tetragonal Cs₂NbI₆ (space group P4/mmm) | ML-r2SCAN+rVV10 | E_f -1.2 eV/atom
orthorhombic Ca₂ScAlS₅ (space group Cmc2₁) | ML-r2SCAN+rVV10 | E_f -2.1 eV/atom
monoclinic Th₃As₂N₂ (space group C2/m) | ML-DFT-r2SCAN | E_f -1.8 eV/atom
monoclinic ThCr₂Fe₂Si₄ (space group Cm) | ML-DFT-r2SCAN | E_f -0.4 eV/atom
hexagonal Y₁₀Zr₉Cu₅Pd₁₈ (space group P6₃/mmc) | ML-DFT-r2SCAN | E_f -0.7 eV/atom
Mg15Al4Sn3Ir2 (space group Pbam) | ML-DFT-r2SCAN | E_f -0.2 eV/atom
tetragonal MgHfPt₂ (space group P4/mmm) | ML-DFT-r2SCAN | E_f -1.0 eV/atom
triclinic Li₁₁FeNb₆O₂₄ (space group P1) | ML-DFT-HSE06 | E_f -2.3 eV/atom
triclinic Na₃Ca₃Al₂Fe₃WN₁₀ (space group P1̄) | ML-DFT-r2SCAN | E_f -0.8 eV/atom
hexagonal Na₄PuO₅ (space group P6₃/mmc) | ML-r2SCAN+U | E_f -2.3 eV/atom
hexagonal MgV₆₄Si₃₁N₃₂ (space group P6̄m2) | ML-DFT-PBEsol | E_f -1.0 eV/atom
Ti3SiSb3OsRu3 (space group P4/nmm) | ML-r2SCAN+rVV10 | E_f -0.5 eV/atom